{"compound": "O12 P2 Si2 Sr2 Th1", "space_group": "P6_3, No. 173", "method": "ML-r2SCAN+rVV10 shifted to the HSE06 gap", "birefringence in the long-wavelength limit": 0.0192}
{"compound": "Ca3 In1 O9 Ru2", "space_group": "P3, No. 143", "method": "ML-r2SCAN", "density of states at the Fermi energy [per eV per atom]": 0.124}
{"compound": "Tb2Mo3Si4", "space_group": "P21/c", "method": "ML-r2SCAN", "average sound velocity [km/s]": 4.04}
{"compound": "Bi1 Ga1 N4 Sn2", "space_group": "Pmn2_1, No. 31", "method": "ML-r2SCAN", "C12 [GPa]": 66}